Cu₂Bi₂O₂TeS in P4mm, Bi interstitial, in the growth that favours it most by ML-r²SCAN with HSE06 band edges (remark: further charges may be stable) -> energy of defect formation with the Fermi level at the gap centre 3.94 eV
Co₄Zr₃B₄N₃ in I4/mmm, neutral N vacancy, N-rich by ML-r2SCAN meta-GGA -> E_form 2.49 eV
FeMn₂O₆ in P4₂/mnm by ML-HSE06 hybrid DFT -> high-frequency dielectric constant 9.0
R-3c Zr3O(0001) on F-43m GaN(110) by ML-r²SCAN+rVV10 with HSE06 band edges (remark: this method failed a lab check) -> n-type Schottky barrier 0.65 eV
SrAl2O6 in P63/mcm by ML-r2SCAN meta-GGA -> static k value 8.4
TaFeSb in F-43m by ML-r2SCAN meta-GGA -> static k value 35.6
(1 1 1̄) ReErS₄ surface in P2/c by ML-r2SCAN meta-GGA (remark: 4f levels left out) -> valence band maximum below the vacuum level 5.54 eV
Ga₅NiSr₂Si in Ama2 by ML-r2SCAN meta-GGA -> compression modulus 62 GPa
Ga₂Zn₂ZrSiC₂ in Cm by ML-r²SCAN+rVV10 -> compression modulus 118 GPa
ZrAuTlTe₃ in P2₁/m, at 300 K by ML-r²SCAN+rVV10 -> lattice thermal conductivity κl in the absence of isotopic disorder 0.66 W m-1 K-1
(0 1 0) ZnRuRhSi surface in Pmmm by ML-r2SCAN meta-GGA -> surface energy σ 2.02 J m⁻²
CuCoSnS4 in Imma by ML-HSE06 hybrid DFT -> estimated band-gap energy 1.42 eV